Estimated by a model fitted to DFT

[ML-predicted r2SCAN+rVV10] film of Fe2B(101) (I4/mcm) on ThTe(110) (Pm-3m): interface separation energy = 2.79 J/m2
[ML-predicted r2SCAN+rVV10] film of Pb(110) (Fm-3m) on MgPd(110) (Pm-3m): interface separation energy = 1.57 J/m2